Crystal  Space group  Case  Functional  Remark  Result
a-Si$_{25.1}$Nb$_{7.4}$Zn$_{4.4}$O$_{43.6}$N$_{19.6}$  -  -  ML-r2SCAN+rVV10  a learned potential made the glass  density 3.38 g/cm³
BaMg2Bi2  P-3m1  at 300 K  ML-r2SCAN+rVV10  -  isotopically pure lattice thermal conductivity 6.4 W/(m K)
HfNa  Pm-3m  (110) surface  ML-r²SCAN  -  work function 3.09 eV
MgAl$_{2}$SiO$_{6}$  #14  -  ML-r2SCANh  -  energy of formation -3.15 eV/atom
Hf$_{6}$Mg$_{3}$Ni$_{3}$Pt$_{15}$Au$_{4}$  #55  -  ML-r²SCAN  -  predicted band gap 0.00 eV
AuSn$_{2}$Te  #166  -  ML-r²SCAN  -  plasma frequency 7.53 eV
Sc$_{2}$TiS$_{5}$  #2  -  ML-HSE  -  predicted band gap 1.48 eV
CsAuSiSe3  P21/c  -  ML-r2SCAN+rVV10  -  mean lattice thermal conductivity with one isotope of each element at 300 K by the Boltzmann equation in r2SCAN 0.45 W/(m K)
S$_{4}$H$_{6}$AgO$_{3}$  #2  -  ML-r2SCAN+rVV10  -  hole mass 3.22 m_e
a-Y-Hf-O (cation ratio Y:Hf = 88:12)  -  -  ML-r2SCAN+rVV10  a learned potential made the glass  Young's modulus 116 GPa
LaZr15In4Ni7Rh3  P3m1  Ni and In on each other's sites, charge: 0  ML-r²SCAN  -  energy to exchange two nearby atoms 1.06 eV
GeSiS$_{4}$  #82  As-on-Si substitution (As$_{\mathrm{Si}}$)  an ML model of the study of a defect (r2SCAN, against HSE06's band edges, with one trapped carrier's self-interaction removed)  further charges may be stable  defect's formation energy in mid-gap, under the growth that favours it 1.03 eV